# ML estimates

Task: estimate the ML-r2SCAN with HSE06 band edges result for a H_S center in argyrodite-type Ag₇TaS₆ (No. 7) (growth conditions most conducive to defect formation) (remark: further charges may be stable).
Answer: E_form (EF at midgap) 1.4 eV

Task: estimate the ML-r2SCAN+rVV10 with HSE06 band edges result for a Ni_Zr center in ordered ZrSe₀.₅S₁.₅ (No. 12) (growth conditions most conducive to defect formation) (remark: further charges may be stable).
Answer: E_form (EF at midgap) 1.8 eV

Q: What does ML-r2SCAN+rVV10 with HSE06 band edges give for a V_Ca center in CaZn₂P₂ (No. 164) (growth conditions most conducive to defect formation) (remark: further charges may be stable)?
A: The E_form (EF at midgap) is 0.3 eV.

Task: estimate the ML-r2SCAN with HSE06 band edges result for a Li_Zn center in zinc metatitanate (No. 148) (growth conditions most conducive to defect formation) (remark: further charges may be stable).
Answer: E_form (EF at midgap) 0.2 eV

Task: estimate the ML-r2SCAN with HSE06 band edges result for a vanadium-for-cadmium substitution in ordered Cd₀.₅Zn₀.₅S (No. 115) (growth conditions most conducive to defect formation) (remark: further charges may be stable).
Answer: E_form (EF at midgap) 0.7 eV

Task: estimate the ML model of the study of a defect (r2SCAN+rVV10, against HSE06's band edges) result for an Alᵢ center in ordered CdSe₀.₇₅S₀.₂₅ (No. 160) (remark: further charges may be stable).
Answer: defect formation enthalpy at mid-gap EF under the growth conditions most favourable to the defect 1.0 eV

Q: What does ML-r2SCAN with HSE06 band edges give for a V_Cu center in CuZn₂InS₄ (No. 121) (growth conditions most conducive to defect formation) (remark: further charges may be stable)?
A: The E_form (EF at midgap) is 0.1 eV.

Q: What does ML-r2SCAN with HSE06 band edges give for a N_O center in octalithium plumbate (No. 148) (growth conditions most conducive to defect formation) (remark: further charges may be stable)?
A: The E_form (EF at midgap) is 4.9 eV.

Task: estimate the ML-r2SCAN+rVV10 with HSE06 band edges result for a V_Sr center in Sr₃B₂As₄ (No. 15) (growth conditions most conducive to defect formation) (remark: further charges may be stable).
Answer: E_form (EF at midgap) 1.6 eV

Task: estimate the ML-r2SCAN+rVV10 with HSE06 band edges result for a Ti_Mg center in ordered Mg₀.₅Zn₀.₅Se (No. 31) (growth conditions most conducive to defect formation) (remark: further charges may be stable).
Answer: E_form (EF at midgap) 0.9 eV

Q: What does ML-r2SCAN with HSE06 band edges give for a Cl_O center in BaTiSi₂O₇ (No. 5) (growth conditions most conducive to defect formation) (remark: further charges may be stable)?
A: The E_form (EF at midgap) is 0.7 eV.

Task: estimate the ML model of the study of a defect (r2SCAN+rVV10, against HSE06's band edges) result for a Hᵢ center in ordered InAs₀.₂₅P₀.₇₅ (No. 215) (remark: further charges may be stable).
Answer: defect formation enthalpy at mid-gap EF under the growth conditions most favourable to the defect 1.5 eV